ML estimates for materials that may not exist:

We ran ML-r2SCAN+rVV10 on Er2CTe in R-3m and found that its formation energy is -1.1 eV/atom. When a (11-22) slab of magnesium metavanadate in P-31m, trigonal (from the bulk band edges) is calculated with ML-DFT (r2SCAN), the ionization energy is 8.0 eV. We ran ML-r2SCAN+rVV10 with HSE06 band edges on the bcc K(110)/trigonal SnSe2(0001) contact (remark: this method failed a lab check) and found that its electron barrier is 0.1 eV. When ZrSiTe/SnSe monolayer is calculated with ML-r2SCAN+rVV10, the unrelaxed work of separation is 0.4 J/m². We ran ML-r2SCAN with HSE06's shift on melt-quenched amorphous (ZrO2)0.71(Al2O3)0.2(Nb2O5)0.09 (remark: a learned potential made the glass; this method failed a lab check) and found that its estimated Tauc gap is 4.5 eV. We ran ML-DFT (r2SCAN) on the (111) surface of Cu4Ta4O13 in F-43m and found that its surface energy is 1.0 J/m2. When CaScMg2 in Fmmm, orthorhombic is calculated with ML-DFT (r2SCAN), the formation energy is 0.0 eV/atom. When orthorhombic AlInN2(110) [wurtzite (10-10)] grown on tetragonal KN3(001) is calculated with ML-r2SCAN+rVV10 with HSE06 band edges, the valence offset (film less substrate) is 0.9 eV. When the tetragonal TiAlN2(001) [rock salt (100)]/α-Mg3Sb2(0001) contact is calculated with ML-r2SCAN+rVV10 with HSE06 band edges (remark: this method failed a lab check), the electron barrier is -0.3 eV. We ran ML-DFT (r2SCAN) on melt-quenched amorphous (SiO2)0.718(Sc2O3)0.282 (remark: a learned potential made the glass) and found that its estimated gap with tail states is 4.3 eV. When Ga-site vanadium in CdGaSbSe in R3m, rhombohedral is calculated with ML-r2SCAN+rVV10 with HSE06 band edges (remark: further charges may be stable), the transition level above valence band (0/-1) is 0.9 eV. When S16H11F3N2O3 in P-1, triclinic is calculated with ML-r2SCAN+rVV10, the hole mass is 11 m_e. When Nb5VC3 in P31m, trigonal is calculated with ML-DFT (r2SCAN), the shear modulus is 118 GPa. We ran ML-HSE06 with spin–orbit coupling on Al0.75Ga0.25P/GaAs on AlAs(001) (remark: this method failed a lab check) and found that its electron barrier from the first layer into the second is 0.2 eV. When Pm-3m VTc(100) on F-43m GaN(111)A, fit 2 is calculated with ML-r2SCAN+rVV10 (remark: this method failed a lab check), the work of separation is 4.9 J/m². When amorphous Ge32Si13S33Te22 is calculated with an ML model of a learned potential, the density is 3.7 g/cm³.